Properties predicted by machine learning.

Within ML-r2SCAN+rVV10 with HSE06 band edges, the LaAlO3(10−14)–Sb(0001) interface is found to have an electron barrier height of 2.0 eV.

Within ML-r2SCAN+rVV10 with HSE06 band edges, Ru(0001) on BaWO4(001) (scheelite structure) is found to have an electron barrier height of 2.0 eV.

Within ML-r2SCAN+rVV10 with HSE06 band edges, the KCl(001)–CoAl(110) interface is found to have an electron barrier height of 3.1 eV.

the LaOCl(001)–Cu(001) interface was studied in ML-r2SCAN+rVV10 with HSE06 band edges, where its electron barrier height equals 1.6 eV.

the anatase-type TiO2(101)–CuZn(110) interface was studied in ML-r2SCAN+rVV10 with HSE06 band edges, where its electron barrier height equals 0.2 eV.

Within ML-r2SCAN+rVV10 with HSE06 band edges, the LaGaO3(120)–Cr(110) interface is found to have an electron barrier height of 1.8 eV.

Within ML-r2SCAN+rVV10 with HSE06 band edges, Au(111) on La2SiO5(100) (X1 oxyorthosilicate structure) is found to have an electron barrier height of 3.8 eV.

Within ML-r2SCAN+rVV10 with HSE06 band edges, the WO3(−101)–Sb(0001) interface is found to have an electron barrier height of 0.1 eV.

In(101) on SnO2(110) (rutile structure) was studied in ML-r2SCAN+rVV10 with HSE06 band edges, where its electron barrier height equals -0.5 eV.

Within ML-r2SCAN+rVV10 with HSE06 band edges, Ni(001) on CaF2(110) (fluorite structure) is found to have an electron barrier height of 4.1 eV.

Within ML-r2SCAN+rVV10 with HSE06 band edges, the BaWO4(101)–Fe(110) interface is found to have an electron barrier height of 1.8 eV.

the MoO3(100)–Na(110) interface was studied in ML-r2SCAN+rVV10 with HSE06 band edges, where its electron barrier height equals 0.3 eV.

Within ML-r2SCAN+rVV10 with HSE06 band edges, Al(001) on LaAlO3(10−14) (rhombohedral perovskite structure) is found to have an electron barrier height of 1.0 eV.

the polar orthorhombic hafnia-type ZrO2(210)–Rh(111) interface was studied in ML-r2SCAN+rVV10 with HSE06 band edges, where its electron barrier height equals 2.5 eV.

Within ML-r2SCAN+rVV10 with HSE06 band edges, the ScPO4(100)–TiN(001) interface is found to have an electron barrier height of 1.2 eV.

Within ML-r2SCAN+rVV10 with HSE06 band edges, Tl(0001) on Zr-ended SrZrO3(101) (orthorhombic perovskite structure) is found to have an electron barrier height of 1.8 eV.

the Hf-terminated SrHfO3(010)–Ir(111) interface was studied in ML-r2SCAN+rVV10 with HSE06 band edges, where its electron barrier height equals 3.1 eV.

the YAlO3(010)–Ni(111) interface was studied in ML-r2SCAN+rVV10 with HSE06 band edges, where its electron barrier height equals 4.1 eV.

the BaO(110)–CuPd(110) interface was studied in ML-r2SCAN+rVV10 with HSE06 band edges, where its electron barrier height equals 1.2 eV.

the KBr(001)–Co(0001) interface was studied in ML-r2SCAN+rVV10 with HSE06 band edges, where its electron barrier height equals 2.3 eV.

the SrF2(110)–Al3Sc(111) interface was studied in ML-r2SCAN+rVV10 with HSE06 band edges, where its electron barrier height equals 2.9 eV.

the YVO4(100)–Al(001) interface was studied in ML-r2SCAN+rVV10 with HSE06 band edges, where its electron barrier height equals 0.2 eV.

TiN(001) on CaO(110) (rock salt structure) was studied in ML-r2SCAN+rVV10 with HSE06 band edges, where its electron barrier height equals 1.4 eV.

Within ML-r2SCAN+rVV10 with HSE06 band edges, the BaO(110)–Bi(0001) interface is found to have an electron barrier height of 0.9 eV.